B2BiO6Sc (space group R-3), N substitutional on O (N_O) by ML-r²SCAN with HSE06 band edges (remark: further charges may be stable) → donor level (+/0) above Ev 0.60 eV